Estimated by a model fitted to DFT

surrogate HSE06 run on monoclinic HfO2, Br on O's site next to interstitial Cu (remark: shallow levels aren't counted) finished: transition level below conduction band (+3/+2) = 3.63 eV
ML-r2SCAN run on SiGe (F-43m), Cr_int with charge +3, ordered zinc-blende finished: migration enthalpy = 1.26 eV
ML-HSE06 run on α-Al2O3, interstitial Cl atom next to substitutional Ta on the Al site finished: fixed-charge binding energy (q = 0) = 1.65 eV
surrogate HSE06 run on 4H-SiC (P63mc), one As atom in place of a host Si atom in the first coordination shell of a single Na interstitial (remark: shallow levels aren't counted) finished: charge transition level (+2/0) below the conduction band minimum = 0.4 eV
estimated HSE06 run on zinc-blende GaAs (F-43m), single Be interstitial immediately neighbouring the Zr_Ga substitutional defect finished: binding energy (positive if they attract) (Fermi level at the conduction band's bottom) = 0.39 eV
ML-estimated HSE06 run on cubic BN, Mg substituting for B next to P replacing a N atom finished: reaction energy gain for Mg_B(+1) + P_N(+2) → Mg_B–P_N(+3) = 3.37 eV
ML-estimated HSE06 run on C (Fd-3m), substitutional Pt on the C sublattice paired with an extra, interstitial Co atom (remark: shallow levels aren't counted) finished: ε(0/-1) referenced to the valence band edge = 3.34 eV
ML-predicted HSE06 run on zinc-blende ZnSe (F-43m), one Ag atom in place of a host Zn atom with the Nb_Zn substitutional defect as its nearest neighbour finished: binding energy (positive if they attract) (Ag_Zn(0) + Nb_Zn(+1) → Ag_Zn–Nb_Zn(+1)) = 0.18 eV